Estimates for ideal, clean interfaces

Pt(111) deposited on Co-terminated CoSi(111) (FeSi type)
functional: ML-estimated r²SCAN+rVV10
remark: this method has passed no lab check, and failed one on pairs that react
work of separation: 3.84 J/m²

Pm-3m ScPd3(100) on R-3m Ca2AsI(10-14)
functional: ML-estimated r²SCAN+rVV10
remark: this method failed a lab check: work of separation
work of separation: 1.52 J/m²